The numbers that follow are not calculations or measurements: all are machine-learned estimates of what the specified method would give. Some random noise has been added.

Our surrogate r2SCAN estimate of the segregation energy (best interface site versus semiconductor bulk, negative values favour pile-up) for an interstitial N atom sitting between the Hf film and the Si(001) surface (remark: an idealized interface) is -1.8 eV.
Evaluating the interface segregation energy (lowest-energy interface site minus semiconductor bulk site) for substitutional In on the Ge site at an interface site in the Cr/Ge(001) stack (remark: an idealized interface) with surrogate r2SCAN gives -0.9 eV.
The surrogate r2SCAN number for the segregation energy per dopant atom of interstitial Na in the interfacial region of amorphous Y0.6B0.4O1.5/Si(001) (remark: an idealized interface; a learned potential made the glass) is -2.9 eV.
For C at an interstitial site where TaGe2 meets Si(110) (remark: an idealized interface), surrogate r2SCAN gives the interfacial segregation energy as about -2.5 eV.
With surrogate r2SCAN, the energy of segregation (dopant at the optimal interface site minus dopant in the semiconductor) for a single S atom replacing Si at the interface of Si(001) with an overlayer of HfNi2Si2 (relaxed from COD 1539240) (remark: an idealized interface) is -1.7 eV.
If surrogate r2SCAN is used for Te at a site normally held by Ge at the interface that Ge(110) forms with WSi2 (remark: an idealized interface), the resulting interfacial segregation energy is -2.0 eV.
For an interface between Y3Si5 and SiGe(110) containing an extra Ta atom between lattice sites (remark: an idealized interface), the segregation energy (final minus initial energy as the dopant leaves the semiconductor interior for the best interface site) expected from surrogate r2SCAN is about -2.4 eV.
Our surrogate r2SCAN estimate of the solute segregation energy (energy with the dopant at its preferred interface site less that with it in the semiconductor) for an interstitial Li atom at the boundary between SiGe(001) and a film of NiGe (remark: an idealized interface) is about -0.47 eV.
Result for a single W interstitial at the interface of Na on Ge(111) (remark: an idealized interface), surrogate r2SCAN level, interface segregation energy: -1.8 eV.
With the surrogate r2SCAN functional, the segregation energy (negative when the best interface site is more stable than a site inside the semiconductor) for the P_Si substitutional defect at the interface of Sb (arsenic type) on Si(001) (remark: an idealized interface) works out to about -0.54 eV.
Our surrogate r2SCAN estimate of the dopant segregation energy (positive if the dopant prefers the semiconductor interior to every interface site) for an extra Ru atom between lattice sites at the plane of contact between Gd5Si3 and Ge(111) (remark: an idealized interface) is -3.7 eV.
Entry for P at a site normally held by Si where amorphous HfO2 meets Si(001) (remark: an idealized interface; a learned potential made the glass): surrogate r2SCAN segregation energy = -0.3 eV.
For a system consisting of an extra Sc atom between lattice sites at the Si(110) face beneath a layer of PdGa5 (remark: an idealized interface), the surrogate r2SCAN best-site segregation energy is -1.9 eV.
